{"compound": "Y2ZnAl7", "space_group": "P4mm", "method": "ML-r2SCAN", "G [GPa]": 30.8}
{"compound": "Sn4Sb6As5N10", "space_group": "C2/m", "method": "ML-r2SCAN", "G [GPa]": 24.7}